Fe₃Mn (space group P4/mmm, No. 123); ML-DFT-r2SCAN; average phonon wavenumber 202 cm-1
Ba₃SrSbO₆ (space group R3̄c, No. 167); ML-DFT-r2SCAN; average phonon wavenumber 225 cm-1
Cs₃In₂F₉ (space group P6₃/mmc, No. 194); ML-DFT-r2SCAN; average phonon wavenumber 201 cm-1
Y₂GeSe₄ (space group P2₁, No. 4); ML-r2SCAN+rVV10; average phonon wavenumber 134 cm-1
Na₃AlAs₂ (space group C2/c, No. 15); ML-r2SCAN+rVV10; average phonon wavenumber 165 cm-1
Sr₃CaBi₆RhO₁₅ (space group R3̄c, No. 167); ML-DFT-r2SCAN; average phonon wavenumber 261 cm-1
HgSiSe₃ (space group Pnma, No. 62); ML-DFT-r2SCAN; average phonon wavenumber 166 cm-1
SrSm₂O₄ (space group Pm, No. 6); ML-DFT-r2SCAN; average phonon wavenumber 264 cm-1
CuBe₂InS₄ (space group I4̄2m, No. 121); ML-DFT-r2SCAN; average phonon wavenumber 288 cm-1
Cu2CdTiS4 (space group Pc); ML-DFT-r2SCAN; average phonon wavenumber 201 cm-1
Zn₃Al₂ (space group P4₂/mnm, No. 136); ML-DFT-r2SCAN; average phonon wavenumber 163 cm-1
La2YMgC (space group P4/mmm); ML-DFT-r2SCAN; average phonon wavenumber 156 cm-1